Estimates only: a machine-learned model predicted what each named method would give, and no value below is a calculation or measurement. Some random noise has been added.

The pairing energy for neutral defects (energy cost of separating the pair) for an Ag–Ru defect pair (Agᵢ–Ruᵢ) in elemental silicon, according to surrogate hybrid DFT (HSE06), is 0.64 eV.
Here the binding energy (positive if they attract) (between neutral defects) for In on the Si site neighboring Cd on the Si site in zinc-blende Si<sub>0.5</sub>Ge<sub>0.5</sub> (an ordered alloy) is given by surrogate hybrid DFT (HSE06) as 0.74 eV.
In this work, the neutral-interstitial binding energy for the complex formed when Ag at an interstitial site joins the S4V complex in Ge (germanium) at the surrogate hybrid DFT (HSE06) level is about 1.8 eV.
For a Sc dopant on a Si site neighboring a Pd dopant on a Ge site in zinc-blende Si0.5Ge0.5 (an ordered alloy), the surrogate hybrid DFT (HSE06) E_b for neutral pair from neutral constituents (energy released on pairing) is 1.6 eV.
Going by surrogate hybrid DFT (HSE06), the association energy (neutral pair from neutral constituents, positive if bound) for Fe on Ge's site next to Te on Ge's site in diamond-cubic Ge (Fd-3m) should be 2.35 eV.
At the surrogate hybrid DFT (HSE06) level, the binding energy of the complex for neutral defects (isolated defects minus complex) for a Ga-on-Ge substitution next to a Fe-on-Ge substitution (GaGe–FeGe) in zinc-blende SiGe (an ordered alloy) is about 0.44 eV.
For Mnᵢ–Sᵢ in diamond cubic silicon (No. 227), surrogate hybrid DFT (HSE06) gives the pairing energy (neutral defects, positive if bound) as about 1.1 eV.
Our surrogate hybrid DFT (HSE06) estimate of the binding energy (positive if they attract) (between neutral defects) for the Bi–Pd complex (Bi_Si–Pd_Si) in silicon-I is 1.85 eV.
The surrogate hybrid DFT (HSE06) number for the pair binding energy (neutral pair from neutral constituents, positive = bound) of Co on Si's site next to interstitial Au in zinc-blende SiGe (F-43m, an ordered alloy) is 1.9 eV.
Checked the surrogate hybrid DFT (HSE06) cluster binding energy (isolated neutral vacancy and dopants minus the neutral cluster) for a complex of one vacancy and one Mg and three Se on adjoining lattice sites in diamond cubic Si (Fd-3m) and got about 9.9 eV.
With the surrogate hybrid DFT (HSE06) functional, the cumulative binding energy for a single Zn2V defect in diamond-cubic Ge (Fd-3m) (remark: all defects neutral) works out to 2.2 eV.
When a vacancy of Ge next to Cd on Ge's site in diamond-cubic Ge (Fd-3m) is treated with surrogate hybrid DFT (HSE06), the binding energy Eb for neutral pair from neutral constituents (> 0 is attractive) is about 2.11 eV.
